Machine-learning estimates for possibly hypothetical materials:

ML-r²SCAN and r²SCAN+rVV10 run on Ba4Ca3Mg3AgAs7 (P1) finished: static dielectric constant ε0 = 18
ML-DFT (r2SCAN) run on Ca3CrO6 (Cmc21) finished: static dielectric constant ε0 = 11
ML-hybrid DFT (HSE06) run on Ca2Zn2(CN2)N2 (R-3m) finished: static dielectric constant ε0 = 13
ML-r²SCAN and r²SCAN+rVV10 run on Sr2MgSb2 (Cmc21) finished: static dielectric constant ε0 = 14
ML-DFT (r2SCAN) run on ordered Sc0.5Ga0.5N (P63mc) finished: static dielectric constant ε0 = 14
ML-DFT (r2SCAN) run on RbInGeCl6 (F-43m) finished: static dielectric constant ε0 = 13
ML-r²SCAN+U and HSE06 run on Ca3Hf2Ti6FeO16 (P-31m) finished: static dielectric constant ε0 = 17
ML-r²SCAN and HSE06 run on Gd4Bi4TeO14 (P-1) finished: static dielectric constant ε0 = 30
ML-r²SCAN+U and HSE06 run on ZnCaF4 (Ccce) finished: static dielectric constant ε0 = 8
ML-DFT (r2SCAN) run on C10H10N8 (P21/c) finished: static dielectric constant ε0 = 4.2
ML-r²SCAN and PBEsol+U run on Al4ZnBRhS10 (P21/m) finished: static dielectric constant ε0 = 10
ML-DFT (r2SCAN) run on La(SiO3)F (C2) finished: static dielectric constant ε0 = 12
ML-DFT (r2SCAN) run on calcium chromate (CaCrO4) (Cmcm) finished: static dielectric constant ε0 = 7
ML-r²SCANh run on Sc3Ag6SbS9 (Pnma) finished: static dielectric constant ε0 = 22
ML-DFT (r2SCAN) run on Ba2SrSe4O2 (Pbam) finished: static dielectric constant ε0 = 13
ML-DFT (r2SCAN) run on Th2N2S (P-3m1) finished: static dielectric constant ε0 = 21
ML-DFT (r2SCAN) run on K12Ga5Ge7H41 (Pm) finished: static dielectric constant ε0 = 8
ML-r²SCAN+U+rVV10 and HSE06 run on GeOAt3 (P42/mnm) finished: static dielectric constant ε0 = 18
ML-hybrid DFT (HSE06) run on tantalum dioxyfluoride (TaO2F) (R32) finished: static dielectric constant ε0 = 36
ML-r²SCAN+rVV10 run on CsMgBr3 (P63/mmc) finished: static dielectric constant ε0 = 7
ML-hybrid DFT (HSE06) run on NaCaAlTeO6 (P312) finished: static dielectric constant ε0 = 9
ML-DFT (r2SCAN) run on Y4N2S3 (C2/m) finished: static dielectric constant ε0 = 14
ML-r²SCAN and r²SCAN+rVV10 run on MgIn2Se2O2 (R-3m) finished: static dielectric constant ε0 = 11
ML-hybrid DFT (HSE06) run on LiLa2SbO6 (P21/c) finished: static dielectric constant ε0 = 22